Rough figures, taken from calculations and perturbed at random.

With the approximate r2SCAN+rVV10 with HSE06 band edges functional, the hole barrier from the lower sheet into the upper for monolayer MoTeSe stacked on monolayer HfS₂ (remark: this method failed a lab check: barrier for holes) works out to -1.1 eV.
With exchange and correlation described by approximate r2SCAN+rVV10 with HSE06 band edges, the hole barrier from the lower sheet into the upper for monolayer WS₂ stacked on monolayer WSi₂N₄ (remark: this method failed a lab check: barrier for holes) is 0.25 eV.
With the approximate r2SCAN+rVV10 with HSE06 band edges functional, the hole barrier from the lower sheet into the upper for monolayer WS₂ stacked on monolayer MoTe₂ (remark: this method failed a lab check: barrier for holes) works out to 1.07 eV.
The approximate r2SCAN+rVV10 with HSE06 band edges value of the hole barrier from the lower sheet into the upper for monolayer GaS stacked on monolayer Sb₂Te₃ (remark: this method failed a lab check: barrier for holes) is about 1.74 eV.
For monolayer ScOBr stacked on monolayer PtSTe (remark: this method failed a lab check: barrier for holes), the hole barrier from the lower sheet into the upper at the approximate r2SCAN+rVV10 with HSE06 band edges level of theory is 3.16 eV.
This section concerns GaSe on ZrNBr (remark: this method failed a lab check: barrier for holes), whose hole barrier from the lower sheet into the upper in approximate r2SCAN+rVV10 with HSE06 band edges is about 0.17 eV.
For monolayer WTeSe stacked on monolayer Mo₀.₅W₀.₅Te₂ (remark: this method failed a lab check: barrier for holes), the approximate r2SCAN+rVV10 with HSE06 band edges hole barrier from the lower sheet into the upper is 0.02 eV.
This section concerns monolayer PbFI stacked on monolayer SnSe₂ (remark: this method failed a lab check: barrier for holes), whose hole barrier from the lower sheet into the upper in approximate r2SCAN+rVV10 with HSE06 band edges is about 0.36 eV.
When monolayer HfSeS stacked on monolayer Mo₀.₂₅W₀.₇₅Te₂ (remark: unreliable, as it has next to no gap; this method failed a lab check: barrier for holes) is treated with approximate r2SCAN+rVV10 with HSE06 band edges, the hole barrier from the lower sheet into the upper is 0.6 eV.
System: monolayer MgBr₂ stacked on monolayer WTeSe (remark: this method failed a lab check: barrier for holes); functional: approximate r2SCAN+rVV10 with HSE06 band edges; hole barrier from the lower sheet into the upper: about 2.90 eV.
Method: approximate r2SCAN+rVV10 with HSE06 band edges; property: hole barrier from the lower sheet into the upper; structure: monolayer In2Se3-oct stacked on monolayer HfSeS (remark: this method failed a lab check: barrier for holes); value: about 0.98 eV.
Q: What is the approximate r2SCAN+rVV10 with HSE06 band edges hole barrier from the lower sheet into the upper for monolayer LaOI stacked on monolayer HfS₂ (remark: this method failed a lab check: barrier for holes)? A: about -0.24 eV.
As for monolayer WTeSe stacked on monolayer WS₂ (remark: this method failed a lab check: barrier for holes), the hole barrier from the lower sheet into the upper with approximate r2SCAN+rVV10 with HSE06 band edges comes out at -0.54 eV.
Question: For CaI2 on SnS (remark: this method failed a lab check: barrier for holes), what is the hole barrier from the lower sheet into the upper in approximate r2SCAN+rVV10 with HSE06 band edges? Answer: about 2.54 eV.
The approximate r2SCAN+rVV10 with HSE06 band edges hole barrier from the lower sheet into the upper for monolayer PtSSe stacked on monolayer Mo₀.₂₅W₀.₇₅Se₂ (remark: this method failed a lab check: barrier for holes) is about 0.7 eV.
Using approximate r2SCAN+rVV10 with HSE06 band edges, we find that the hole barrier from the lower sheet into the upper for monolayer MoTe₂ stacked on monolayer WSi₂N₄ (remark: this method failed a lab check: barrier for holes) is -0.28 eV.
Question: For monolayer Bi₂Te₂S stacked on monolayer MoO₃ (remark: unreliable, as it has next to no gap; this method failed a lab check: barrier for holes), what is the hole barrier from the lower sheet into the upper in approximate r2SCAN+rVV10 with HSE06 band edges? Answer: -2.63 eV.
Within approximate r2SCAN+rVV10 with HSE06 band edges, the hole barrier from the lower sheet into the upper for monolayer PdS₂ stacked on monolayer InSe (remark: this method failed a lab check: barrier for holes) comes to -0.34 eV.
